Surrogate-model predictions

I41/a SrWO4(101) on Pnma Sr2Sn(101) was studied in surrogate r2SCAN+rVV10, where its work per unit area to separate the interface into two free surfaces equals 1.33 J/m^2. Within surrogate r2SCAN+rVV10, cubic HfN(100) grown on tetragonal NbP(001) is found to have a work per unit area to separate the interface into two free surfaces of 5.25 J/m^2.